Estimated by a model fitted to DFT

{"compound": "monoclinic HfO2", "space_group": "P21/c, no. 14", "system": "defect pair of the nitrogen interstitial and an yttrium atom occupying a hafnium lattice site", "method": "ML-HSE06 hybrid DFT", "remark": "shallow levels aren't counted", "transition level above valence band (-1/-2) [eV]": 2.86}
{"compound": "θ-Al2O3", "system": "defect pair of the fluorine interstitial and a scandium atom occupying an aluminum lattice site", "method": "surrogate HSE06 hybrid DFT", "remark": "shallow levels aren't counted", "transition level above valence band (+1/0) [eV]": 0.53}